Machine-learning estimates, not calculations

4H-SiC (P63mc), P on Si's site next to interstitial Ni
functional: ML-predicted HSE06
complex binding energy for total charge +2: -0.51 eV

HfZrO4 (Pc), Ge_Zr substitution paired with a W_Hf substitution, an ordered alloy
functional: ML-predicted HSE06
binding energy (positive if they attract) (between neutral defects): 0.14 eV

monoclinic ZrO2, nearest-neighbor pair of a Cu interstitial and N in place of one O atom
functional: estimated HSE06
Fermi-level-dependent binding energy at the conduction band's bottom: 0.15 eV

rutile GeO2 (P42/mnm), Te_O-Zn_Ge complex
functional: estimated HSE06
complex binding energy with E_F at mid-gap: 1.3 eV